Machine-learning estimates, not calculations

At the ML-predicted r²SCAN+rVV10 level, the cubic CeO<sub>2</sub> (111)/cubic SrTe (100) interface shows a work of separation per unit area of 0.72 J/m2.

At the ML-predicted r²SCAN+rVV10 level, Cmc21 MoP2(111) on Fm-3m Ca(111) shows a work of separation per unit area of 2.29 J/m2.

At the ML-predicted r²SCAN+rVV10 level, the cubic YP (100)/tetragonal InGaAs<sub>2</sub> (001) [zincblende (100)] interface (remark: this method failed a lab check: work of separation) shows a work of separation per unit area of 1.19 J/m2.

According to ML-predicted r²SCAN+rVV10, the orthorhombic Pd<sub>2</sub>B (101)/orthorhombic Ag<sub>2</sub>SO<sub>4</sub> (001) interface (remark: this method failed a lab check: work of separation) has a work of separation per unit area of 1.19 J/m2.

At the ML-predicted r²SCAN+rVV10 level, Cmcm CaTi2O4(001) on Cmcm Nb2B3(111) shows a work of separation per unit area of 2.07 J/m2.

At the ML-predicted r²SCAN+rVV10 level, the cubic LiBr (110)/orthorhombic Sr<sub>2</sub>PdO<sub>3</sub> (001) interface shows a work of separation per unit area of 0.6 J/m2.

According to ML-predicted r²SCAN+rVV10, the half-Heusler YNiSb (110)/chalcopyrite AgInTe<sub>2</sub> (110) interface has a work of separation per unit area of 1.66 J/m2.

At the ML-predicted r²SCAN+rVV10 level, the orthorhombic V<sub>2</sub>B<sub>3</sub> (010)/orthorhombic HfSi (001) interface shows a work of separation per unit area of 3.65 J/m2.